* PtTl4Fr2F12 in P3m1, no. 156: ML-DFT (r2SCAN) electron eff. mass (ab plane) 1.67 m0
* ULuLi2O6 in R-3, no. 148: ML-DFT (r2SCAN) electron eff. mass (ab plane) 25.4 m0
* SrBaNa2I6 in R3, no. 146: ML-r2SCAN+rVV10 electron eff. mass (ab plane) 0.69 m0
* Gd6SO12 in R-3, no. 148: ML-DFT (r2SCAN) electron eff. mass (ab plane) 1.65 m0
* Ta2Sr3S8 in R-3m, no. 166: ML-DFT (r2SCAN) electron eff. mass (ab plane) 1.18 m0
* Y2H4Se in R-3m: ML-DFT (r2SCAN) electron eff. mass (ab plane) 0.75 m0
* Mg2SiTe4 in I-42m: ML-r2SCAN+rVV10 electron eff. mass (ab plane) 0.59 m0
* Bi2LaFr3O6 in P-3m1, no. 164: ML-r2SCAN+rVV10 electron eff. mass (ab plane) 1.12 m0